## BaRu2B2 (#139), (001) face
ML-r2SCAN meta-GGA results
electron work function: 1.68 eV

## CaAl3 (#166), (10-11) face
ML-GGA-PBEsol results
electron work function: 3.19 eV

## Ag2Zn3F8 (#12), Mg atom occupying a Zn lattice site, in the growth limit that most favours this defect
ML-r²SCAN with HSE06 band edges results
remark: further charges may be stable
formation energy (EF = Eg/2): -0.02 eV

## Nb4NiSb2 (#6)
ML-r²SCAN+rVV10 results
bulk modulus: 164 GPa

## Na4Li2CdSiSb4 (#2)
ML-HSEsol results
predicted electronic band gap: 0.90 eV

## Cs3AsS4 (#62), (011) face
ML-r²SCAN+rVV10 results
E_surf: 0.28 J m-2

## AgCuCdZnSe4 (#82)
ML-r²SCAN+rVV10 results
G-modulus: 10.0 GPa

## Y2Ni6Al3 (R-3c)
ML-r2SCAN meta-GGA results
predicted electronic band gap: 0.00 eV

## PbGeSe2 (Pm), Se on Pb's site
ML-r²SCAN+rVV10 with HSE06 band edges results
remark: further charges may be stable
(+/0) thermodynamic transition level above the valence band edge: 0.01 eV

## Sr3TeO6 (#1), (01-1) face
ML-r²SCAN+rVV10 results
E_surf: 1.25 J m-2

## C12H12Cl4N2Li (P-1)
ML-r²SCAN+rVV10 results
hole effective mass mh*: 8.7 m_0

## PbS(100) (Fm-3m)/BeO2H2(011) (P212121)
ML-r²SCAN+rVV10 results
remark: this method failed a lab check
interface separation energy: 0.39 J m-2

## bcc As, dilute solid solution of tellurium
ML-r2SCAN meta-GGA results
impurity solution energy relative to its pure element: 0.23 eV

## Tl2Mg2(SeO4)3 (#198)
ML-HSE06 hybrid DFT results
predicted electronic band gap: 5.51 eV

## amorphous Se0.89As0.11
ML-r²SCAN with HSE06's shift results
remark: a learned potential made the glass; this method failed a lab check
predicted optical band gap (Tauc): 1.48 eV

## YAlO3(010) covered by Re(0001)
ML-r²SCAN+rVV10 results
remark: this method failed a lab check
work of interfacial separation per unit area: 2.23 J m-2

## Nb2Ru5CuB2 (#127)
ML-r²SCAN, quasi-harmonic to first order results
average linear CTE at 300 K (r2SCAN): 7.2 ppm/K

## Mg2Ti3O8 (C2/m)
ML-HSE06 with spin-orbit coupling where it matters, over all directions results
CBM effective mass: 1.57 m_0

## Ti3Ga on a Ge(100) substrate
ML-r2SCAN meta-GGA results
areal energy density of the interface: 0.18 J m-2

## BePd on an AlGaN2(000-1) substrate
ML-r2SCAN meta-GGA results
areal energy density of the interface: 0.67 J m-2

## Rh (#225), dilute solid solution of nickel
ML-r2SCAN meta-GGA results
impurity solution energy relative to its pure element: 0.16 eV

## amorphous Sb0.63Se0.2Te0.09Sn0.08
ML-r²SCAN with HSE06's shift results
remark: a learned potential made the glass; this method failed a lab check
predicted optical band gap (Tauc): 0.27 eV

## Ge1−xSnx (x = 0.125)/Si1−xGex (x = 0.65625) heterostructure grown on Si(001)
ML-HSE06 + SOC results
remark: this method failed a lab check
conduction band offset (second layer relative to the first layer): -0.01 eV

## amorphous Ge20Te55S25
ML-r2SCAN meta-GGA results
remark: a learned potential made the glass
DC dielectric constant: 18.7

## Bi2TeSe2 (#164)
ML-r2SCAN meta-GGA results
formation enthalpy: -0.38 eV/atom

## Ni2Cd2O (#164), (01-13) face
ML-r²SCAN+rVV10 results
electron work function: 4.31 eV

## amorphous Fe69Sr14Si17
ML-r2SCAN meta-GGA results
remark: a learned potential made the glass
mass density (ρ): 5.77 g/cm³

## amorphous Al2Zn2O5 on monolayer WSe2
ML-r²SCAN with hybrid band edges results
remark: a learned potential made the glass; this method failed a lab check
conduction band offset (insulator relative to the semiconductor): 0.64 eV

## amorphous B0.7Ge0.21In0.09O1.6
ML-r²SCAN+rVV10 results
remark: a learned potential made the glass
mass density (ρ): 2.79 g/cm³

## GaGeTe(0001) (R-3m) with an AlP(111)B (F-43m) overlayer
ML-r²SCAN+rVV10 with HSE06 band edges results
valence band offset (film relative to the substrate): -0.22 eV

## KTaxNb1−xO3 (x = 0.75)/CaxPb1−xSnO3 (x = 0.5) heterostructure grown on CaHfO3(001)
an ML model of a dielectric-dependent hybrid + SOC results
remark: this method failed a lab check
valence band offset (first layer relative to the second layer): -0.69 eV

## InBi(001) (P4/nmm)/CaMg2N2(0001) (P-3m1) stack
ML-r²SCAN+rVV10 with HSE06 band edges results
remark: this method failed a lab check
Ec − EF at the interface: 2.89 eV